Rough figures, taken from calculations and perturbed at random

approximate HSE06 predicts that a pair made of a hafnium dopant on an aluminum site and a vacancy on the aluminum sublattice in rhombohedral perovskite lanthanum aluminium oxide (remark: the host may rearrange around Hf_Al–v_Al(+2); the host may rearrange around Hf_Al–v_Al(+1)) has a transition level above valence band (+2/+1) of 1 eV.

approximate HSE06 gives a pair made of antisite arsenic on the gallium sublattice and an oxygen dopant on an arsenic site in zinc-blende gallium monoarsenide a binding energy (positive if they attract) (As_Ga(0) + O_As(+1) → As_Ga–O_As(+1)) of 1.97 eV.

approximate HSE06 gives a pair made of a nitrogen dopant on an oxygen site and a sulfur dopant on an oxygen site in beta-gallium sesquioxide (space group C2/m, #12) a transition level above valence band (+3/+1) of 1.09 eV.

approximate HSE06 predicts that a pair made of interstitial hydrogen and an oxygen interstitial in bixbyite yttrium sesquioxide has a transition level above valence band (-1/-3) of 3.68 eV.

approximate HSE06 gives a pair made of a substitutional magnesium impurity and a monovacancy in diamond (carbon) a transition level below conduction band (-1/-2) of 1.79 eV.

approximate HSE06 gives a pair made of an indium dopant on a hafnium site and a silicon dopant on a hafnium site in m-hafnium(IV) oxide (remark: some electrons of In_Hf–Si_Hf(-2) may be the host's own; some electrons of In_Hf–Si_Hf(-3) may be the host's own) a transition level below conduction band (-2/-3) of 0.34 eV.

approximate HSE06 predicts that migration of the lithium interstitial in scandium sesquioxide (Sc₂O₃) (space group Ia3̄, #206) (bixbyite, +1 charge state) has a migration barrier (in all three dimensions) of 0.81 eV.

approximate HSE06 gives a pair made of a substitutional germanium impurity and a substitutional zinc impurity in diamond cubic elemental silicon a binding energy (positive if they attract) (Ge_Si(0) + Zn_Si(+1) → Ge_Si–Zn_Si(+1)) of 0.41 eV.

approximate HSE06 gives a pair made of a strontium dopant on a hafnium site and a titanium dopant on a hafnium site in hafnium zirconate (HfZrO₄) (space group Pc, #7) (alloy in an ordered configuration) (remark: the host may rearrange around Sr_Hf–Ti_Hf(+1); a lower state of Sr_Hf–Ti_Hf(+1) may be missing; the host may rearrange around Sr_Hf(+2); the host may rearrange around Ti_Hf(+2)) a binding energy (positive if they attract) (Fermi level at the host's own trapped hole's level) of -0.38 eV.

approximate HSE06 predicts that Al on Zn's site next to interstitial F in InGaZnO4 (space group P2/m) (an ordered alloy) (remark: F_i can rearrange into a lower defect) has a binding energy (positive if they attract) (between neutral defects) of 2.95 eV.

approximate HSE06 gives migration of the sodium interstitial in carborundum (SiC) (space group P6₃mc, #186) (4H, +1 charge state) a migration barrier (within the (0 0 1) plane) of 2.49 eV.

approximate r²SCAN gives migration of the chlorine interstitial in diindium trioxide (In₂O₃) (space group Ia3̄, #206) (bixbyite, -1 charge state) a migration barrier (in all three dimensions) of 1.8 eV.

approximate r²SCAN predicts that migration of the manganese interstitial in yttrium oxide fluoride (YOF) (space group R3̄m, #166) (rhombohedral, +3 charge state, unpaired electrons: 4) (remark: r2SCAN's barrier changed by +0.32 eV from the smaller supercell to the larger, so it may not be converged in the cell's size; In r2SCAN a form with the displaced host atom further from the guest, or the host further rearranged, lies up to 0.4 eV below the lowest compact form; In r2SCAN the search met a form with two or more host atoms on other elements' sites, 2.9 eV under the path's top; The r2SCAN search in 96 sites also met a path whose top is at only about 2.0 eV; The lowest form's or the saddle's largest moves, in the smaller cell and then in HSE06, add up to over 0.8 Å, so HSE06's value is less sure) has a migration barrier (within the (0 0 1) plane) of 2.74 eV.

approximate HSE06 predicts that migration of the chromium interstitial in beryllium monoxide (BeO) (space group P6₃mc, #186) (wurtzite, neutral, unpaired electrons: 4) has a migration barrier (in all three dimensions) of 1.7 eV.

approximate HSE06 predicts that a pair made of a manganese dopant on a gallium site and a nitrogen interstitial in wurtzite gallium mononitride (space group P6₃mc, #186) has a binding energy (positive if they attract) (Mn_Ga(-1) + N_i(+1) → Mn_Ga–N_i(0)) of 1.5 eV.

approximate HSE06 predicts that a pair made of a tantalum dopant on a tungsten site and interstitial hydrogen in 2H-tungsten(IV) sulfide (space group P6₃/mmc, #194) has a binding energy (positive if they attract) (Fermi level at the conduction band's bottom) of 0.03 eV.